{"formula": "Sc2Te2Se", "sg": "P2", "xc": "ML-r2SCAN+rVV10 and r2SCAN", "Fröhlich polaron coupling constant for holes": 0.59}
{"formula": "CsBC₄N₄", "sg": "No. 65", "xc": "ML-r2SCAN", "Fröhlich polaron coupling constant for holes": 13.7}
{"formula": "YPSe₂S₂", "sg": "No. 2", "xc": "ML-r2SCAN+rVV10 and r2SCAN", "Fröhlich polaron coupling constant for holes": 1.63}
{"formula": "K₄Rb₂Mo₆O₂₁", "sg": "No. 141", "xc": "ML-r2SCAN", "Fröhlich polaron coupling constant for holes": 16.8}
{"formula": "CrO3", "sg": "C2/m", "xc": "ML-r2SCAN+rVV10 and r2SCAN", "Fröhlich polaron coupling constant for holes": 3.6}
{"formula": "Rb₃AlF₆", "sg": "No. 33", "xc": "ML-r2SCAN", "Fröhlich polaron coupling constant for holes": 30.8}
{"formula": "RbF", "sg": "No. 225", "xc": "ML-r2SCAN", "Fröhlich polaron coupling constant for holes": 14.7}
{"formula": "Mg₂SnO₄", "sg": "No. 74", "xc": "ML-r2SCAN+U", "Fröhlich polaron coupling constant for holes": 4.5}
{"formula": "K6Be8O11", "sg": "P-1", "xc": "ML-r2SCAN", "Fröhlich polaron coupling constant for holes": 13.9}
{"formula": "As₂O₅", "sg": "No. 52", "xc": "ML-r2SCAN", "Fröhlich polaron coupling constant for holes": 5.1}
{"formula": "Ra2CaB6O12", "sg": "R-3c", "xc": "ML-r2SCAN", "Fröhlich polaron coupling constant for holes": 8.1}
{"formula": "K₆Mn₃BiTe₃S₆", "sg": "No. 99", "xc": "ML-r2SCAN", "Fröhlich polaron coupling constant for holes": 2.84}
{"formula": "BaLaCuSe₃", "sg": "No. 62", "xc": "ML-r2SCAN+rVV10 and r2SCAN", "Fröhlich polaron coupling constant for holes": 1.96}
{"formula": "Cu2ZnSrS4", "sg": "I-42m", "xc": "ML-r2SCAN", "Fröhlich polaron coupling constant for holes": 1.16}
{"formula": "Cu2HfO4", "sg": "C2/m", "xc": "ML-r2SCAN", "Fröhlich polaron coupling constant for holes": 3.5}
{"formula": "Li₃AgS₂", "sg": "No. 72", "xc": "ML-r2SCAN", "Fröhlich polaron coupling constant for holes": 1.50}